Surrogate-model predictions

According to ML-estimated DFT-HSE06, Mn_i migration in aluminum nitride (AlN) (1+ charge state) has a migration barrier of 2.53 eV. At the ML-estimated DFT-r2SCAN level, Cu_i migration in germanium (Ge) (2+ charge state) shows a migration barrier of 0.17 eV.